Estimates only: a machine-learned model predicted what each named method would give, and no value below is a calculation or measurement. Some random noise has been added.

With estimated r2SCAN meta-GGA, the dopant segregation energy (best interface site relative to the semiconductor interior, negative if the interface is preferred) for an interface between Mo and Si (110) containing a single Sc interstitial (remark: an idealized interface) is about -2.65 eV.
For reference, the estimated r2SCAN meta-GGA segregation energy (best interface site versus semiconductor bulk, negative values favour pile-up) for one vanadium atom in an interstitial position at the plane of contact between Mo₃Ge and SiGe (110) (remark: an idealized interface) is -2.6 eV.
The estimated r2SCAN meta-GGA result for the segregation energy (negative when the best interface site is more stable than a site inside the semiconductor) of Sn on the Si sublattice at the plane of contact between Mn₅Ge₃ and SiGe (110) (remark: an idealized interface) is -0.4 eV.
The segregation energy (best interface site versus semiconductor bulk, negative values favour pile-up) obtained with estimated r2SCAN meta-GGA for an interstitial Ti atom at the Si (111) face beneath a layer of Ti₂In₅ (remark: an idealized interface) is -0.72 eV.
Modelling the Sb_Si substitutional defect where Lu meets Si (111) (remark: an idealized interface) with estimated r2SCAN meta-GGA, one finds that the bulk-to-interface segregation energy is about -1.32 eV.
For the segregation energy per atom (most stable interface position minus a position inside the semiconductor) for interstitial Ti where Al meets Si (110) (remark: an idealized interface), the estimated r2SCAN meta-GGA value is about -2.4 eV.
Within the estimated r2SCAN meta-GGA approximation, the segregation energy (final minus initial energy as the dopant leaves the semiconductor interior for the best interface site) for an extra Zr atom between lattice sites at the junction of Er₅Si₃ (Mn5Si3 type) and SiGe (100) (remark: an idealized interface) takes the value about -2.5 eV.
In estimated r2SCAN meta-GGA, the segregation energy (minimum dopant energy over interface sites minus its energy within the semiconductor) associated with Ti₂Cu₃ (relaxed from COD 1525232) on Si (100) with Al on a host lattice site at the interface (remark: an idealized interface) is -1.5 eV.
For Al on the Ge sublattice located at the Ge (100)/LaSi (FeB type) boundary (remark: an idealized interface), estimated r2SCAN meta-GGA gives the segregation energy per atom (most stable interface position minus a position inside the semiconductor) as -0.6 eV.
For the La (fcc)/Si (100) interface with the Zr interstitial (remark: an idealized interface), the segregation energy (best interface site versus semiconductor bulk, negative values favour pile-up) at the estimated r2SCAN meta-GGA level of theory is about -1.8 eV.
In estimated r2SCAN meta-GGA, the segregation energy (energy change on moving the dopant from inside the semiconductor to its most stable interface site) associated with one Ag atom in an interstitial position at the plane of contact between NbC and Si (100) (remark: an idealized interface) is -2.23 eV.
The estimated r2SCAN meta-GGA functional places the dopant segregation energy (best interface site relative to the semiconductor interior, negative if the interface is preferred) for an extra N atom between lattice sites at the interface that Si (110) forms with Pt₇Cu (relaxed from COD 9017665) (remark: an idealized interface) at about -1.94 eV.
